monolayer PtTe2 on NiAl(110); ML-r2SCAN+rVV10; unrelaxed separation energy per unit area 1.1 J/m²
film of tungsten mononitride on AlGaSb2 (110); ML-r2SCAN; areal energy density of the interface -1.2 J/m²